Estimates for ideal, clean interfaces

[surrogate r2SCAN+rVV10] hexagonal Zr(10-10) deposited on trigonal Ho2O2Se(0001) (remark: this method failed a lab check: work of separation): work of interfacial separation = 2.31 J m⁻²